Neural-network predictions for possibly hypothetical materials (not simulated directly):

formula; space group; system; functional; result
CdAg2GeTe4; I-4, tetragonal; -; ML-HSE06+D3; predicted E_gap with SO coupling 0.7 eV
Sr2LaNbO6 (strontium lanthanum niobium oxide); P2_1/c, monoclinic; -; ML-r²SCAN; conduction-band polaron mass 1.9 m₀
ordered HgCu2Sb1.5As0.5; P-4m2, tetragonal; -; ML-r²SCAN; λ_dip (reflectance) 582 nm
WC-type MoP(10-11) deposited on cubic Nb3Pt(100); -; -; ML-r2SCAN+rVV10; contact potential difference 0.2 eV
YLiHfSe4 (yttrium lithium hafnium selenide); Imma, orthorhombic; 300 K; ML-r²SCAN; % of heat-carrying phonon scattering from 4ph processes 10
intermetallic RhZn2; P4/mmm, tetragonal; -; ML-r²SCAN; spin-orbit-corrected cohesive energy E_coh 3.1 eV/atom
intermetallic La6CoPb2; Fm-3m, cubic; -; ML-r²SCAN; cohesion energy 4.2 eV/atom
intermetallic FeAl2Sn; P2_1/m, monoclinic; -; ML-r²SCAN; magnitude of the spin polarization at the Fermi level 0 %